Surrogate-model predictions

We ran ML-estimated r²SCAN+rVV10 on YB$_{12}$(111) on top of NdCd(110) and found that its interfacial work of separation is 3.35 J/m^2.
When NbRu(101) on top of TiS$_{2}$(0001) is calculated with ML-estimated r²SCAN+rVV10 (remark: this method failed a lab check: work of separation), the interfacial work of separation is 2.55 J/m^2.